Estimates, from a fitted model

props['Er8Mg4Ba5S21']['ML-estimated Young's modulus'] = '88 GPa'